# Predictions of a model fitted to DFT for possibly hypothetical materials (not first-principles results)

Calculations on Pb$_3$GeO$_5$ (P2$_1$, no. 4) with ML-r2SCAN yield an electronic permittivity of 4.89.
With ML-r2SCAN, we obtain for Sc$_3$Sr$_2$BaGe$_3$B$_3$O$_{18}$ (Pnma, no. 62) an electronic permittivity by r2SCAN of 3.38.
With ML-HSEsol, we obtain for Cu$_2$NaRb$_3$P$_2$ (Pm, no. 6) an electronic permittivity of 5.62.
With ML-r2SCAN, we obtain for Zn$_2$As$_3$ (C2/m, no. 12) an electronic permittivity by r2SCAN of 15.3.
With ML-r2SCAN+U and HSE06, we obtain for CrCoY$_2$O$_6$ (R-3, no. 148) an electronic permittivity of 5.08.
With ML-r2SCAN, we obtain for RhSr$_2$H$_5$ (I4mm, no. 107) an electronic permittivity of 6.86.
Calculations on GaInAl2I8 (P2_1/m) with ML-r2SCAN yield an electronic permittivity by r2SCAN of 4.21.
With ML-HSE06, we obtain for Ca$_2$Li$_3$Ba$_4$I$_3$Cl$_9$F$_3$ (P-1, no. 2) an electronic permittivity of 3.01.
Calculations on Li$_4$B$_2$Te$_3$S$_3$ (Cm, no. 8) with ML-HSE06 yield an electronic permittivity of 5.16.
With ML-r2SCAN, we obtain for Ce$_3$SrBaO$_8$ (C2/m, no. 12) an electronic permittivity by r2SCAN of 4.68.
Calculations on Fr2MgSiTe4 (I-42m) with ML-r2SCAN yield an electronic permittivity by r2SCAN of 5.13.
With ML-r2SCAN, we obtain for Ru$_2$Al$_2$BaO$_7$ (R32, no. 155) an electronic permittivity by r2SCAN of 4.58.
Calculations on ScNaK$_2$O$_3$ (Cmme, no. 67) with ML-HSE06 yield an electronic permittivity of 2.75.
With ML-HSE06, we obtain for CaLaAsSe (R3m) an electronic permittivity of 7.84.
With ML-r2SCANh, we obtain for LaIn2Br5 (Pnma) an electronic permittivity of 4.78.
Calculations on TiFeMgO$_4$ (P4$_1$22, no. 91) with ML-r2SCAN and HSE06 yield an electronic permittivity of 4.27.
Calculations on CdPbCs$_2$Br$_3$Cl$_3$ (R3, no. 146) with ML-r2SCAN yield an electronic permittivity by r2SCAN of 3.51.
With ML-HSE06, we obtain for PuCe$_3$O$_8$ (Cmmm, no. 65) an electronic permittivity of 5.54.
Calculations on SnLu$_7$Li$_4$Na$_3$O$_{16}$ (R3m, no. 160) with ML-HSE06 yield an electronic permittivity of 3.23.
With ML-HSE06, we obtain for PaSm$_3$Nd$_3$IO$_{14}$ (P-3, no. 147) an electronic permittivity of 4.34.
With ML-HSE06, we obtain for Cr$_2$Al$_3$Y$_3$O$_{12}$ (Ia-3d, no. 230) an electronic permittivity of 3.67.
With ML-r2SCANh, we obtain for pyrochlore Sn$_2$Tb$_2$O$_7$ an electronic permittivity of 3.90.
With ML-r2SCAN, we obtain for Ba2Ge5N8 (Pmn21) an electronic permittivity of 5.13.
With ML-r2SCAN, we obtain for HfK$_2$I$_2$Br$_4$ (I4/mmm, no. 139) an electronic permittivity by r2SCAN of 3.47.